Compound	Symmetry	Theory	ΔEf [eV per atom]
BaSnF6	Cmme	ML-r2SCAN	-3.3